# Values estimated by a neural network (not first-principles results)

Calculations on Re(10-10)/monolayer SnS with ML-r2SCAN+rVV10 with HSE06 band edges (remark: this method failed a lab check) yield an n-type barrier height of 0.65 eV.

With ML-DFT-r2SCAN, we obtain for Ho2V2C3 in C2/m a shear modulus of 104 GPa.